Machine-learning estimates for known or invented materials:

[ML-r2SCAN] Ca3(BO3)2 (space group R-3c), at 300 K: frequency ω at which the normalized cumulative κ_L reaches 90% = 321 cm⁻¹
[ML-r2SCAN] BaCa2ZnO4 (space group Cmcm), at 300 K: frequency ω at which the normalized cumulative κ_L reaches 90% = 218 cm⁻¹
[ML-r2SCAN] AuZnF₅ (space group P1̄), at T = 300 K: frequency ω at which the normalized cumulative κ_L reaches 90% = 187 cm⁻¹
[ML-r2SCAN+rVV10] Ca₂SbH (space group P4/nmm), at T = 300 K: frequency ω at which the normalized cumulative κ_L reaches 90% = 156 cm⁻¹